holmium niobate in P2/c was studied in ML-r2SCAN+rVV10 (remark: 4f levels left out), where its estimated energy gap equals 3.86 eV.